Estimates, from a fitted model

Columns: ML-estimated Debye temperature [kelvins]; ML-estimated atomic volume [Å³]
ScPd2Al, 281 15.90
Ni₂Pt, 347 12.45
Cu₀.₂₄Ag₀.₇₆ (No. 225), 245 15.80
LaOs₄In₁₂, 237 22.0
PrFe₂, 241 17.70
Ce0.8Tb0.2Co2.2Si2, 433 15.24
TaSb₂Co₂Br, 228 20.2
ZrPt₂Al (No. 225), 180 16.48
SnC₂F₁₀, 199 14.43
Mn₃Sb₂, 226 19.58
YRe₂GeC, 303 15.79
BaPdGe (No. 187), 202 26.1
Al₂GeSe₃, 232 24.9
HfTaTiN₃, 538 10.66
SrAgAs₃, 235 23.4
Pr₃AlV₃NiPt₆, 235 17.53
NaGe₂As₂ (No. 166), 246 23.1
Nb₃MoO₇, 509 11.70
Nb₄GeNi, 398 16.20
P5C11, 448 13.60
FeGe₃Se, 282 17.79
SmS₅O₈, 261 16.60
TaB₁₂, 861 7.54
Nb₀.₉Mo₀.₁B₂, 844 8.99
Al1.47Co0.53, 584 14.03
CeGa4H2FO8, 463 10.71
Ti₂.₁₂Zr₂.₈₈Sn₃ (No. 193), 313 20.9
MgZr₂N (No. 194), 428 17.40
MnTaRu, 333 14.72
NbCuTe5, 181 28.7
GdSi12Ru4, 532 14.76
KMgPb, 174 33.6